Estimates from a network trained on simulations for real and hypothetical materials (not simulated directly):

Compound; Symmetry; Case; Functional; Remark; Result
Ga(010) in contact with Al2O3(01−12) (corundum structure); -; -; ML-r2SCAN+rVV10 with HSE06 band edges; -; n-SBH 3.86 eV
Ru; No. 194; dilute Pd impurity; ML-r²SCAN; -; enthalpy of solution from the pure element 0.72 eV
Na2Mo2O7; No. 12; -; ML-r²SCAN; -; ε_inf 2.98
amorphous Ga0.74Ge0.18S0.08; -; -; ML-r2SCAN with HSE06's shift; "a learned potential made the glass; this method failed a lab check"; predicted E_Tauc 0.76 eV